Estimates for ideal, clean interfaces

* LaRh(010) grown on cubic GeTe(100): ML-estimated r2SCAN+rVV10 (remark: this method failed a lab check: work of separation) work per unit area to separate the interface into two free surfaces 1.82 J/m^2
* Pnma PtSi(100) on P-6m2 ZrTe(10-10): ML-estimated r2SCAN+rVV10 work per unit area to separate the interface into two free surfaces 0.78 J/m^2
* Ni(111) on Al-ended LiAlO2(101) (γ-LiAlO2 structure): ML-estimated r2SCAN+rVV10 (remark: this method failed a lab check: a work of adhesion's change between two substrates) reversible work per unit area to separate the interface into two free surfaces 1.58 J/m^2
* FePt(101) grown on TiO(001): ML-estimated r2SCAN+rVV10 work per unit area to separate the interface into two free surfaces 3.06 J/m^2
* Pnma Ni2Ge(001) on R-3m Ti5Al2C3(0001): ML-estimated r2SCAN+rVV10 work per unit area to separate the interface into two free surfaces 4.78 J/m^2
* TaNi2(112) grown on InSb(110): ML-estimated r2SCAN+rVV10 (remark: this method failed a lab check: work of separation) work per unit area to separate the interface into two free surfaces 2.18 J/m^2
* NdHg(110) grown on Ba3P2O8(0001): ML-estimated r2SCAN+rVV10 (remark: this method failed a lab check: work of separation) work per unit area to separate the interface into two free surfaces 0.58 J/m^2
* Pt2Si(100) grown on MgAl2O4(100): ML-estimated r2SCAN+rVV10 (remark: this method failed a lab check: work of separation) work per unit area to separate the interface into two free surfaces 1.5 J/m^2
* Cu6Sn5(001) grown on ZrTe(10-11): ML-estimated r2SCAN+rVV10 work per unit area to separate the interface into two free surfaces 1.94 J/m^2
* Pt(100) grown on BaMoO3(110): ML-estimated r2SCAN+rVV10 work per unit area to separate the interface into two free surfaces 2.09 J/m^2
* Ag(100) grown on AlSb(110): ML-estimated r2SCAN+rVV10 (remark: this method failed a lab check: work of separation) work per unit area to separate the interface into two free surfaces 1.22 J/m^2
* RhSi(111) grown on Bi2O2Se(112): ML-estimated r2SCAN+rVV10 (remark: this method failed a lab check: work of separation) work per unit area to separate the interface into two free surfaces 1.72 J/m^2
* P63/mmc CaIn2P2(0001) on I-42d AgInS2(101): ML-estimated r2SCAN+rVV10 work per unit area to separate the interface into two free surfaces 1.4 J/m^2
* P63mc AlN(0001)A on P21/m V2O5(001): ML-estimated r2SCAN+rVV10 work per unit area to separate the interface into two free surfaces 1.3 J/m^2
* P6/mmm BaAg5(0001) on Fd-3m ScNi2(111): ML-estimated r2SCAN+rVV10 work per unit area to separate the interface into two free surfaces 2.72 J/m^2
* SrNb4O6(001) grown on NdCd(100): ML-estimated r2SCAN+rVV10 work per unit area to separate the interface into two free surfaces 2.04 J/m^2
* Ta(110) grown on Ti4O5(100): ML-estimated r2SCAN+rVV10 work per unit area to separate the interface into two free surfaces 3.22 J/m^2
* NiB(010) grown on Re(0001): ML-estimated r2SCAN+rVV10 work per unit area to separate the interface into two free surfaces 4.14 J/m^2
* V3B2(201) grown on Sc5Si3(10-10): ML-estimated r2SCAN+rVV10 work per unit area to separate the interface into two free surfaces 4.17 J/m^2
* HfSiO4(100) grown on TmNiSb(110): ML-estimated r2SCAN+rVV10 work per unit area to separate the interface into two free surfaces 1.64 J/m^2
* C2/m TaAs2(10-1) on Pm-3m MgAg(100): ML-estimated r2SCAN+rVV10 work per unit area to separate the interface into two free surfaces 1.72 J/m^2
* Ru5Si3(100) grown on Ag(110): ML-estimated r2SCAN+rVV10 work per unit area to separate the interface into two free surfaces 2.62 J/m^2
* Te(10-10) grown on MgBe2N2(10-11): ML-estimated r2SCAN+rVV10 work per unit area to separate the interface into two free surfaces 0.41 J/m^2
* Pm-3m BaMoO3(100) on P-3m1 Ta2C(0001): ML-estimated r2SCAN+rVV10 work per unit area to separate the interface into two free surfaces 3.58 J/m^2